ML estimates for real and hypothetical materials (not calculations)

O₄H₆AgN₃ (I-42d), N vacancy defect by ML-DD-RSH-CAM (remark: further charges may be stable) → (+/0) donor level above the valence band 2.3 eV
amorphous La₂₉.₄Ge₈.₅Ti₂.₄O₄₇.₁N₁₂.₅ by ML-r²SCAN (remark: a learned potential made the glass) → estimated Eg (with band tails) 2.9 eV
Ti₂₂Ta₂O₄₉ (Pm) by ML-HSE → estimated Eg 3.5 eV
In(101) on top of TaN-terminated Ta₂N(11−21) by ML-r2SCAN+rVV10 (remark: this method failed a lab check) → interfacial cleavage energy 2.3 J/m²
Ca6Sn2PF (Fm-3m) by ML-r²SCAN (remark: without LO-TO splitting) → highest optical phonon frequency at Γ 360 1/cm
Ga₀.₆₂₅In₀.₃₇₅As/GaAs, strained to GaP (001) by ML-HSE06+SOC (remark: this method failed a lab check) → conduction band offset of GaAs with respect to In₀.₃₇₅Ga₀.₆₂₅As 0.4 eV
amorphous SiO₂/HfO₂ interface modified by an oxide layer of 75 at.% Ti and 25 at.% Gd on a cation basis by ML-r²SCAN (remark: a learned potential made the glass; this method failed a lab check; the HfO2 is largely crystalline) → threshold voltage shift -0.14 V
Zn4Sn2O7 (P-1) by ML-r²SCAN → formation energy from the elements -1.6 eV per atom
Na₂SbF₅ (P2₁/c) by ML-r²SCAN → formation energy from the elements -2.8 eV per atom
Ba3PtBi3 (C2/m) by ML-HSE → estimated Eg 0.0 eV
CuZrP glass (atomic ratio Cu:Zr:P = 57:28:15) by ML-r²SCAN (remark: a learned potential made the glass) → mass density (ρ) 7.4 g/cc
Tl(0001) on top of Pd-terminated PdCoO₂(0001) by ML-r2SCAN+rVV10 (remark: this method failed a lab check) → interfacial cleavage energy 3.0 J/m²